1. Mg4MnPt5 (P4/mmm): ML-DFT-r2SCAN average volume per atom 15.3 A^3/atom
2. K2Na2HgP2 (R-3m): ML-DFT-r2SCAN average volume per atom 31.3 A^3/atom